Task: estimate the ML-r2SCAN with HSE06 band edges result for oxygen at the phosphorus position in CdSiAsP in Cc, No. 9 (in the growth limit that most favours this defect) (remark: further charges may be stable).
Answer: defect formation energy E^f for a mid-gap Fermi level 2.16 eV

Task: estimate the ML-r2SCAN+rVV10 with HSE06 band edges result for oxygen at the tellurium position in ordered Mg0.25Hg0.5Cd0.25Te in I-42m, No. 121 (in the growth limit that most favours this defect) (remark: further charges may be stable).
Answer: defect formation energy E^f for a mid-gap Fermi level 2.58 eV

Task: estimate the ML-r2SCAN with HSE06 band edges result for phosphorus at the silicon position in Sr3Ga3SbSi2O14 in P321, No. 150 (in the growth limit that most favours this defect) (remark: further charges may be stable).
Answer: defect formation energy E^f for a mid-gap Fermi level -0.44 eV

Task: estimate the ML-r2SCAN with HSE06 band edges result for chromium at the gallium position in ordered GaAs0.5P0.5 in R3m, No. 160 (in the growth limit that most favours this defect) (remark: further charges may be stable).
Answer: defect formation energy E^f for a mid-gap Fermi level 1.44 eV

Q: What does ML-r2SCAN+rVV10 with HSE06 band edges give for carbon at the antimony position in ordered Ga0.5Al0.5Sb in I-42d, No. 122 (in the growth limit that most favours this defect) (remark: further charges may be stable)?
A: The defect formation energy E^f for a mid-gap Fermi level is 1.70 eV.

Task: estimate the ML-r2SCAN with HSE06 band edges result for Cl on O's site in ZrW2O8 in P213 (in the growth that favours it most) (remark: further charges may be stable).
Answer: defect formation energy E^f for a mid-gap Fermi level -0.09 eV

Q: What does an ML model of the study of a defect (r2SCAN+rVV10, against HSE06's band edges) give for an interstitial hydrogen atom in CaClF in P4/nmm, No. 129 (remark: further charges may be stable)?
A: The E_form (mid-gap Fermi level, growth conditions favoring the defect) is 2.66 eV.

Task: estimate the ML-r2SCAN with HSE06 band edges result for a native tin interstitial in Mg3Ga8Al2Sn3P16 in Pmn21, No. 31 (in the growth limit that most favours this defect) (remark: further charges may be stable).
Answer: defect formation energy E^f for a mid-gap Fermi level 3.50 eV

Task: estimate the ML-r2SCAN+rVV10 with HSE06 band edges result for nitrogen at the tellurium position in Ag2CdGeTe2Se2 in C2, No. 5 (in the growth limit that most favours this defect) (remark: further charges may be stable).
Answer: defect formation energy E^f for a mid-gap Fermi level 3.19 eV

Task: estimate the ML model of the study of a defect (r2SCAN, against HSE06's band edges, with one trapped carrier's self-interaction removed) result for bismuth at the silicon position in SiO2 in Ibam, No. 72 (remark: further charges may be stable).
Answer: E_form (mid-gap Fermi level, growth conditions favoring the defect) 3.03 eV

Q: What does ML-r2SCAN with HSE06 band edges give for erbium at the indium position in InPO4 in Cmcm, No. 63 (in the growth limit that most favours this defect) (remark: further charges may be stable)?
A: The defect formation energy E^f for a mid-gap Fermi level is 0.49 eV.

Task: estimate the ML-r2SCAN+rVV10 with HSE06 band edges result for tin at the indium position in In2Te3 in I41md, No. 109 (in the growth limit that most favours this defect) (remark: further charges may be stable).
Answer: defect formation energy E^f for a mid-gap Fermi level 0.76 eV

Task: estimate the ML-r2SCAN+rVV10 with HSE06 band edges result for Cl vacancy in Ag2TeCl6 in P-31m (in the growth that favours it most) (remark: further charges may be stable).
Answer: defect formation energy E^f for a mid-gap Fermi level 1.17 eV

Q: What does ML-r2SCAN with HSE06 band edges give for yttrium at the lanthanum position in LaPtTaO6 in P312, No. 149 (in the growth limit that most favours this defect) (remark: further charges may be stable)?
A: The defect formation energy E^f for a mid-gap Fermi level is 0.26 eV.

Q: What does ML-r2SCAN+rVV10 with HSE06 band edges give for a sodium monovacancy in Na2LiBi in P63/mmc, No. 194 (in the growth limit that most favours this defect) (remark: further charges may be stable)?
A: The defect formation energy E^f for a mid-gap Fermi level is 0.35 eV.

Task: estimate the ML-r2SCAN with HSE06 band edges result for Y on S's site in LaPS in Pnma (in the growth that favours it most) (remark: further charges may be stable).
Answer: defect formation energy E^f for a mid-gap Fermi level 2.99 eV

Q: What does ML-r2SCAN+rVV10 with HSE06 band edges give for a cadmium monovacancy in ordered Mg0.5Cd0.5SnP2 in I-4, No. 82 (in the growth limit that most favours this defect) (remark: further charges may be stable)?
A: The defect formation energy E^f for a mid-gap Fermi level is 2.34 eV.

Q: What does ML-r2SCAN+rVV10 with HSE06 band edges give for interstitial Al in Cd8Te7Se in F-43m (in the growth that favours it most) (remark: further charges may be stable)?
A: The defect formation energy E^f for a mid-gap Fermi level is 1.45 eV.

Q: What does an ML model of the study of a defect (r2SCAN+rVV10, against HSE06's band edges) give for an interstitial hydrogen atom in Na3ScBr6 in P-31c, No. 163 (remark: further charges may be stable)?
A: The E_form (mid-gap Fermi level, growth conditions favoring the defect) is 2.05 eV.

Q: What does ML-r2SCAN+rVV10 with HSE06 band edges give for a sulfur monovacancy in ordered ZnTe0.5S0.5 in P-4m2, No. 115 (in the growth limit that most favours this defect) (remark: further charges may be stable)?
A: The defect formation energy E^f for a mid-gap Fermi level is 1.89 eV.

Q: What does ML-r2SCAN with HSE06 band edges give for a native tantalum interstitial in Ca4Ta2O9 in P21/c, No. 14 (in the growth limit that most favours this defect) (remark: further charges may be stable)?
A: The defect formation energy E^f for a mid-gap Fermi level is -0.70 eV.

Q: What does ML-r2SCAN with HSE06 band edges give for Se on P's site in PtP2 in Pa-3 (in the growth that favours it most) (remark: further charges may be stable)?
A: The defect formation energy E^f for a mid-gap Fermi level is 0.62 eV.

Task: estimate the ML-r2SCAN with HSE06 band edges result for V on O's site in SrVO3F in P21/c (in the growth that favours it most) (remark: further charges may be stable).
Answer: defect formation energy E^f for a mid-gap Fermi level 1.50 eV

Task: estimate the ML-r2SCAN with HSE06 band edges result for manganese at the copper position in Cu3POSe3 in Cm, No. 8 (in the growth limit that most favours this defect) (remark: further charges may be stable).
Answer: defect formation energy E^f for a mid-gap Fermi level 1.72 eV